Calculated results with some random noise added

Crystal  Symmetry  System  Theory  Remark  Result
germanium  -  P on Ge's site next to a vacancy of Ge  approximate HSE06  -  neutral-state association energy 1.43 eV
rutile GeO2  -  As on Ge's site next to N on O's site  approximate HSE06  -  neutral-state association energy 2.36 eV
polar orthorhombic HfO2  -  complex of C substituting for O and Mg at a Hf site  approximate HSE06  the host may rearrange around C_O(+6); C_O(+6) may not be converged  energy lowering upon pairing, C_O(+6) + Mg_Hf(-2) → C_O–Mg_Hf(+4) 3.02 eV
SnO2  P42/mnm  W(i) with charge +6, rutile  approximate r2SCAN  r2SCAN's barrier changed by -0.32 eV from the smaller supercell to the larger, so it may not be converged in the cell's size; In r2SCAN another form that isn't compact lies up to 0.2 eV below the one that the barrier counts from; The lowest form's or the saddle's largest moves, in the smaller cell and then in HSE06, add up to over 0.8 Å, so HSE06's value is less sure  kinetic barrier to long-range diffusion (within the (0 0 1) plane) 1.63 eV
β-Si3N4  -  vacant N site and a single Mg atom replacing Si side by side  approximate HSE06  -  binding energy, neutral complex from neutral partners 5.16 eV
wurtzite AlN  -  nearest-neighbor pair of a V_Al vacancy and substitutional Mg on the Al sublattice  approximate HSE06  Mg_Al–v_Al can rearrange into a lower defect; v_Al can rearrange into a lower defect  neutral complex dissociation energy 1.02 eV
CaF2  Fm-3m  first-neighbour pair formed by Y at a site normally held by Ca and substitutional Y on the Ca site  approximate HSE06  the host may rearrange around Y_Ca–Y_Ca(0)  E_B (neutral) 1.27 eV
CdTe  F-43m  copper migration by the vacancy mechanism, zinc-blende, on Cd's site, paired with a vacancy of Cd, charge -2, unpaired electrons: 1  approximate HSE06  -  long-range migration barrier (in all three dimensions) 1.13 eV
HfZrO4  Pc  Sr on Hf's site next to W on Hf's site, an ordered alloy  approximate HSE06  -  Fermi-level-dependent binding energy at mid-gap 0.98 eV
bixbyite Sc2O3  -  Mg replacing a Sc atom beside substitutional Mg on the Sc sublattice  approximate HSE06  the host may rearrange around Mg_Sc–Mg_Sc(+2); the host may rearrange around Mg_Sc–Mg_Sc(+1)  E(+2/+1) − E_VBM 0.7 eV
3C-GaP  -  cadmium at a gallium site next to substitutional magnesium on the gallium sublattice  approximate HSE06  -  complex binding energy with E_F at the valence band's top 0.41 eV
α-quartz SiO2  P3221  Mg_Si-H_i complex  approximate HSE06  Mg_Si–H_i(-3) is lower with its parts further apart; the host may rearrange around Mg_Si–H_i(-3); Mg_Si–H_i(-3) may not be converged  charge-conserving binding energy for Mg_Si(-2) + H_i(-1) → Mg_Si–H_i(-3) -1.13 eV
diamond cubic Si  -  complex of gold substituting for silicon and a Te_Si substitution  approximate HSE06  -  binding energy (positive if they attract) (Au_Si(-1) + Te_Si(0) → Au_Si–Te_Si(-1)) 1.75 eV
bixbyite Y2O3  -  Ca on Y's site next to a vacancy of Y  approximate HSE06  the host may rearrange around Ca_Y–v_Y(-1)  binding energy associated with Ca_Y(-1) + v_Y(0) → Ca_Y–v_Y(-1) 0.83 eV
hcp Ti  -  Nb_Ti-V_Ti pair  approximate r2SCAN  -  diffusion barrier (within the (0 0 1) plane) 0.44 eV
monoclinic ZrO2  -  Ge substituting for Zr with substitutional Nb on the Zr site as its nearest neighbour  approximate HSE06  -  charge-neutral pair binding energy 0.58 eV
β-Ga2O3  C2/m  nearest-neighbor pair of an O interstitial and a S atom occupying an O site  approximate HSE06  S_O–O_i(+4) can rearrange into a lower defect; S_O–O_i(+4) may not be converged; S_O–O_i(+2) has rearranged away from the named sites; the host may rearrange around S_O–O_i(+4)  +4/+2 level, VBM-referenced 0.57 eV
zinc-blende ZnS  F-43m  Na on Zn's site next to interstitial H  approximate HSE06  -  binding energy (positive if they attract) (Fermi level at the conduction band's bottom) -0.1 eV
hexagonal La2O3  P-3m1  one Hf atom in place of a host La atom immediately neighbouring Zr on the La sublattice  approximate HSE06  -  fixed-charge binding energy (q = +2) 0 eV
wurtzite GaN  -  first-neighbour pair formed by Mg at a site normally held by Ga and the Al-on-Ga substitution  approximate HSE06  -  transition level above valence band (0/-1) 0.39 eV
zinc-blende SiGe  -  B atom occupying a Ge site next to a vacancy on the Ge site, an ordered alloy  approximate HSE06  B_Ge–v_Ge(0) can rearrange into a lower defect; v_Ge(0) can rearrange into a lower defect  binding energy with pair and constituents neutral 0.7 eV
4H-SiC  -  Cl on C's site next to a vacancy of Si  approximate HSE06  v_Si can rearrange into a lower defect  binding energy (positive if they attract) (Cl_C(+1) + v_Si(-1) → Cl_C–v_Si(0)) 5.94 eV
MgO  Fm-3m  N_O substitution beside Al replacing a Mg atom  approximate HSE06  -  binding energy evaluated at mid-gap 0.68 eV
corundum (Al2O3)  -  Cl on O's site next to a vacancy of Al  approximate HSE06  Cl_O–v_Al can rearrange into a lower defect; v_Al can rearrange into a lower defect  energy lowering upon pairing, Cl_O(+1) + v_Al(0) → Cl_O–v_Al(+1) 2.89 eV
ZnTe  -  Cr interstitial in the +1 charge state, zinc-blende, unpaired electrons: 5  approximate r2SCAN  -  activation energy for migration (in all three dimensions) 0.21 eV
crystalline InGaZnO4, with Ga and Zn ordered in rows  -  H_i-H_i complex  approximate HSE06  at or just beyond a band edge in HSE06  +2/0 ionization level above the VBM 3.16 eV
zinc-blende GaAs  F-43m  Be_Ga-Se_As pair  approximate HSE06  -  pair binding energy at total charge 0 0.17 eV
BAs  F-43m  Fe interstitial [0], zinc-blende, unpaired electrons: 2  approximate r2SCAN  -  diffusion barrier (in all three dimensions) 1.96 eV